Predictions of a model fitted to DFT for real and hypothetical materials (not simulated directly).

Task: estimate the ML-r2SCAN+rVV10 with HSE06 band edges result for the β-PbF$_2$(110)/cubic SrZrO$_3$(110) interface.
Answer: valence offset (film less substrate) -0.84 eV